An oxygen substitutional on arsenic in monoclinic As₂Se₃ (No. 12) was studied in ML-DD-RSH-CAM (remark: further charges may be stable), where its (-1/0) charge transition level above the VBM equals 0.31 eV.

A nitrogen vacancy in orthorhombic MoZn₃N₄ (No. 31) was studied in ML-r²SCAN with HSE06 band edges (remark: further charges may be stable), where its (-1/0) charge transition level above the VBM equals 2.57 eV.

Within ML-r²SCAN with HSE06 band edges, an indium-on-oxygen antisite in orthorhombic In₂CaO₄ (No. 66) (remark: further charges may be stable) is found to have a (-1/0) charge transition level above the VBM of 3.07 eV.

O vacancy in H30C42S2BrClO4 (P-1) was studied in ML-r²SCAN with HSE06 band edges (remark: further charges may be stable), where its (-1/0) charge transition level above the VBM equals 2.84 eV.